ML estimates for known or invented materials (not first-principles results):

With ML-r2SCAN+rVV10, we obtain for melt-quenched amorphous SiO2-La2O3 (molar ratio 98:2) (remark: a learned potential made the glass) a formation energy of -3.01 eV/atom. Calculations on melt-quenched amorphous La67S22Ge11 with ML-r2SCAN+rVV10 (remark: a learned potential made the glass) yield a formation energy of -1.04 eV/atom. With ML-r2SCAN+rVV10, we obtain for amorphous Sb33Al17Se50 (remark: a learned potential made the glass) a formation energy of -0.43 eV/atom. With ML-r2SCAN+rVV10, we obtain for melt-quenched amorphous La2O3-Ta2O5 (molar ratio 76:24) (remark: a learned potential made the glass) a formation energy of -3.61 eV/atom. With ML-r2SCAN+rVV10, we obtain for melt-quenched amorphous H55C40Hf5 (1.831 g/cm3) (remark: a learned potential made the glass) a formation energy of -0.07 eV/atom. With ML-r2SCAN+rVV10, we obtain for melt-quenched amorphous SiO2-TiO2-BaO (molar ratio 70:17:13) (remark: a learned potential made the glass) a formation energy of -3.09 eV/atom. With ML-r2SCAN+rVV10, we obtain for melt-quenched amorphous H53B22C17Mo8 (2.406 g/cm3) (remark: a learned potential made the glass) a formation energy of 0.19 eV/atom. With ML-r2SCAN+rVV10, we obtain for melt-quenched amorphous SiO2-HfO2-B2O3 (molar ratio 72.3:23:4.7) (remark: a learned potential made the glass) a formation energy of -3.06 eV/atom. Calculations on melt-quenched amorphous Se58Ta37P5 with ML-r2SCAN+rVV10 (remark: a learned potential made the glass) yield a formation energy of -0.79 eV/atom. Calculations on melt-quenched amorphous ZrO2-PbO-TiO2 (molar ratio 75:20:5) with ML-r2SCAN+rVV10 (remark: a learned potential made the glass) yield a formation energy of -3.30 eV/atom. With ML-DFT-r2SCAN, we obtain for amorphous Co39Ni51P10 (remark: a learned potential made the glass) a formation energy of -0.02 eV/atom. With ML-r2SCAN+rVV10, we obtain for amorphous Zn67Sr33 oxide (remark: a learned potential made the glass) a formation energy of -2.02 eV/atom. Calculations on a-Fe72P19Nb9 with ML-DFT-r2SCAN (remark: a learned potential made the glass) yield a formation energy of -0.14 eV/atom. Calculations on melt-quenched amorphous TiO2-La2O3-Nb2O5 (molar ratio 66.7:18.7:14.7) with ML-r2SCAN+rVV10 (remark: a learned potential made the glass) yield a formation energy of -3.39 eV/atom. Calculations on amorphous Zr45Te55 with ML-r2SCAN+rVV10 (remark: a learned potential made the glass) yield a formation energy of -0.69 eV/atom. With ML-r2SCAN+rVV10, we obtain for melt-quenched amorphous HfO2-Ta2O5-Y2O3 (molar ratio 56.1:26.6:17.3) (remark: a learned potential made the glass) a formation energy of -3.51 eV/atom. Calculations on melt-quenched amorphous TiO2-SiO2-K2O (molar ratio 56:34.1:9.9) with ML-r2SCAN+rVV10 (remark: a learned potential made the glass) yield a formation energy of -3.11 eV/atom. With ML-DFT-r2SCAN, we obtain for melt-quenched amorphous N58Ca24P10W8 (remark: a learned potential made the glass) a formation energy of -1.26 eV/atom. With ML-DFT-r2SCAN, we obtain for melt-quenched amorphous Te48Mo33Ta19 (remark: a learned potential made the glass) a formation energy of -0.10 eV/atom. With ML-r2SCAN+rVV10, we obtain for melt-quenched amorphous S44Te26Zn24Si6 (remark: a learned potential made the glass) a formation energy of -0.40 eV/atom. Calculations on melt-quenched amorphous SnO2-ZnO-HfO2-Ga2O3 (molar ratio 52.6:28.4:13.7:5.3) with ML-r2SCAN+rVV10 (remark: a learned potential made the glass) yield a formation energy of -2.02 eV/atom. Calculations on melt-quenched amorphous MgO-P2O5 (molar ratio 70.1:29.9) with ML-r2SCAN+rVV10 (remark: a learned potential made the glass) yield a formation energy of -2.78 eV/atom. Calculations on melt-quenched amorphous ZnO-SiO2-WO3 (molar ratio 67:25:8) with ML-r2SCAN+rVV10 (remark: a learned potential made the glass) yield a formation energy of -2.10 eV/atom. Calculations on melt-quenched amorphous Nb2O5-SiO2-SrO-Al2O3 (molar ratio 27.5:37.6:28.2:6.7) with ML-r2SCAN+rVV10 (remark: a learned potential made the glass) yield a formation energy of -3.05 eV/atom. With ML-r2SCAN+rVV10, we obtain for melt-quenched amorphous Pb0.52Hf0.48O0.95N0.35 (remark: a learned potential made the glass) a formation energy of -2.24 eV/atom. Calculations on amorphous Sb49Zr26P25 oxide with ML-r2SCAN+rVV10 (remark: a learned potential made the glass) yield a formation energy of -2.25 eV/atom. Calculations on a-Co86B11Mo3 with ML-DFT-r2SCAN (remark: a learned potential made the glass) yield a formation energy of 0.10 eV/atom. With ML-r2SCAN+rVV10, we obtain for melt-quenched amorphous La47Se46Ge7 (remark: a learned potential made the glass) a formation energy of -1.82 eV/atom. With ML-DFT-r2SCAN, we obtain for a-Co61Mo23B16 (remark: a learned potential made the glass) a formation energy of 0.11 eV/atom. With ML-DFT-r2SCAN, we obtain for a-Co55Ti29Si16 (remark: a learned potential made the glass) a formation energy of -0.28 eV/atom. With ML-r2SCAN+rVV10, we obtain for melt-quenched amorphous ZrO2-Al2O3-TiO2 (molar ratio 77.7:14.3:8) (remark: a learned potential made the glass) a formation energy of -3.54 eV/atom. Calculations on melt-quenched amorphous Si0.82Hf0.18O1.41N0.4 with ML-r2SCAN+rVV10 (remark: a learned potential made the glass) yield a formation energy of -2.59 eV/atom.